Estimates for ideal, clean interfaces

According to ML-r2SCAN+rVV10, F-43m SiGe(110) on R-3m RbLaO2(10-14) has a work per unit area to separate the interface into two free surfaces of 0.7 J/m2.